Estimates, from a fitted model

Columns: ML-estimated heat of formation [eV/atom]; ML-estimated highest phonon frequency [wavenumbers]; ML-estimated Debye temperature θ_D [kelvin]; ML-estimated volume per atom [Å³]; ML-estimated total thermal conductivity [W/(m K)]
Sb2WS7: -0.35 450 204 24 1.59
Zr2Ho: -0.07 170 231 26 13.6
Sn3V5: -0.18 300 344 16.7 5.7
CuI2: -0.23 180 134 32 1.48
EuCd2: -0.37 140 170 28 18.7
FeSb: -0.08 250 315 17.7 5.6
Cs2V: 0.21 220 77.5 56 1.94
Lu2TeO2: -3.15 510 261 18.2 4.02
TlICl2: -0.68 260 108 33 0.52
RbI0.92Br0.08: -1.73 85 111 48 1.55
ZrF2: -3.28 470 382 13.1 7.0
K3Bi2Br9: -1.29 190 132 36 0.331
Sc57Co13: -0.23 250 312 21 2.55
Ag3Ge2Bi5S11: -0.31 340 194 24 0.464
PbZn3 (No. 221): 0.04 140 145 19.1 37.3
MgH4Br2O2: -1.36 2800 259 14.4 1.60
Ni2ErSi: -0.74 350 359 14.9 13.6
NiLa2SrSe5: -1.81 240 226 25 0.90
Li3Si2: -0.24 510 538 15.8 9.3
Mg0.997Pd0.003O: -3.11 390 954 9.3 49.6
Hf2SN2 (No. 194): -1.99 650 406 14.2 11.2
NdLi2NaCl6: -2.33 290 252 23 0.88
CsSb2: -0.42 180 132 43 0.78
LaLiCs2Cl6: -2.51 270 187 31 0.67
Li2PdF4: -2.51 580 384 11.5 2.72
SiH4S2O10: -1.62 2800 435 10.3 1.77
Ni1.24Mn0.01Si: -0.48 440 483 11.7 15.9
HCl2: -0.30 2000 162 22 1.64
ZnHf2BaO6: -3.35 760 417 13.0 2.60
NaPrSe: -1.39 190 228 27 6.4
Cs3PtBr7Cl2: -1.30 270 112 34 0.414
Y2SeO2: -3.57 440 415 17.1 8.2